compound & space group & method & R at λ = 550 nm [%] \\
\hline
orthorhombic intermetallic Y$_5$PtSn$_2$ & Pbam & ML-DFT-r2SCAN & 45 \\